Machine-learning estimates, not calculations

surrogate r2SCAN+rVV10 predicts that Pm-3m Fe4N(100) on P63/mmc Be(0001) has a work of separation of 3.97 J/m².

surrogate r2SCAN+rVV10 gives Fe(110) on ScB2(10−11) (aluminium diboride structure) (remark: this method has passed no lab check, and failed one on pairs that react) a work of separation of 4.17 J/m².

surrogate r2SCAN+rVV10 gives Ag (110)/RbLuSe₂ (0001) (remark: this method failed a lab check: work of separation) a work of separation of 0.34 J/m².

surrogate r2SCAN+rVV10 predicts that PrPt₂ (100)/HfGeO₄ (001) (remark: this method failed a lab check: work of separation) has a work of separation of 1.81 J/m².

surrogate r2SCAN+rVV10 predicts that LaMg (110)/HfN (100) has a work of separation of 1.82 J/m².

surrogate r2SCAN+rVV10 predicts that Ni₂Si (101)/Zr₅Al₃C (101̄0) has a work of separation of 3.77 J/m².

surrogate r2SCAN+rVV10 gives SrRuO₃ (010)/Bi₂OS₂ (001) (remark: this method failed a lab check: work of separation) a work of separation of 1.78 J/m².

surrogate r2SCAN+rVV10 predicts that Co₂Si (001)/MgCl₂ (0001) (remark: this method failed a lab check: work of separation) has a work of separation of 0.28 J/m².

surrogate r2SCAN+rVV10 gives YP (100)/CaMg₂Bi₂ (0001) (remark: this method failed a lab check: work of separation) a work of separation of 1.05 J/m².

surrogate r2SCAN+rVV10 predicts that SiSe₂ (100)/MgTi₂O₅ (001) has a work of separation of 0.23 J/m².

surrogate r2SCAN+rVV10 gives LiC (101)/La₂O₂Se (011̄1) a work of separation of 0.93 J/m².

surrogate r2SCAN+rVV10 predicts that Ga₂Se₃ (010)/RbNdO₂ (101̄4) has a work of separation of 0.82 J/m².

surrogate r2SCAN+rVV10 predicts that I4/mcm W2B(211) on P-3m1 Ag2F(10-10) has a work of separation of 2.43 J/m².

surrogate r2SCAN+rVV10 predicts that Pm-3m ZrRh3(110) on P4/nmm LaCuOS(102) (remark: this method failed a lab check: work of separation) has a work of separation of 2.04 J/m².

surrogate r2SCAN+rVV10 predicts that TaIrTe₄ (001)/Ru₅Si₃ (110) has a work of separation of 1.52 J/m².

surrogate r2SCAN+rVV10 predicts that RbI (100)/LaCuO₂ (011̄2) has a work of separation of 0.37 J/m².

surrogate r2SCAN+rVV10 predicts that ZrN (100)/LaSn₃ (110) has a work of separation of 1.43 J/m².

surrogate r2SCAN+rVV10 gives NbGa₃ (112)/LuMg (110) a work of separation of 2.65 J/m².

surrogate r2SCAN+rVV10 gives CdSnP₂ (110)/AgCuS (010) a work of separation of 0.89 J/m².

surrogate r2SCAN+rVV10 predicts that Ni₃Se₂ (011̄2)/Ca₃BiN (110) (remark: this method failed a lab check: work of separation) has a work of separation of 0.88 J/m².

surrogate r2SCAN+rVV10 gives NbIr (100)/LaCuO₃ (101̄4) a work of separation of 5.58 J/m².

surrogate r2SCAN+rVV10 predicts that Nb₄O₅ (101)/hexagonal Co (101̄0) has a work of separation of 2.51 J/m².

surrogate r2SCAN+rVV10 predicts that Y₂Ge₂O₇ (001)/LuN (100) has a work of separation of 1.39 J/m².

surrogate r2SCAN+rVV10 predicts that RuAl (100)/RuO₂ (100) has a work of separation of 3.74 J/m².

surrogate r2SCAN+rVV10 gives Ta₅B₆ (010)/BiOBr (001) (remark: this method failed a lab check: work of separation) a work of separation of 0.34 J/m².

surrogate r2SCAN+rVV10 gives PdHg (101)/CaTi₂O₄ (010) a work of separation of 2.01 J/m².

surrogate r2SCAN+rVV10 predicts that YGe₃ (010)/WSe₂ (0001) (remark: this method failed a lab check: work of separation) has a work of separation of 1.18 J/m².

surrogate r2SCAN+rVV10 predicts that Ta₂Ni (110)/TaO₂ (110) has a work of separation of 3.13 J/m².

surrogate r2SCAN+rVV10 gives LaPt₂ (111)/NbIr₃ (111) a work of separation of 3.88 J/m².

surrogate r2SCAN+rVV10 gives P42/mnm RuO2(110) on Pm-3m YZn(100) a work of separation of 5.24 J/m².

surrogate r2SCAN+rVV10 predicts that Sc₂C (0001)/Na₃P (101̄0) (remark: this method failed a lab check: work of separation) has a work of separation of 1.1 J/m².

surrogate r2SCAN+rVV10 predicts that WP₂ (010)/Mo₅Ge₃ (100) has a work of separation of 2.19 J/m².